Estimates for ideal, clean interfaces

When the tetragonal FePt (001)/monoclinic MoO2 (010) interface is calculated with ML-r²SCAN+rVV10, the interfacial work of separation is 2.5 J/m².